Within ML-r2SCAN, W4TaZr (C2/m) is found to have a lowest plasmon frequency of 19.2 eV.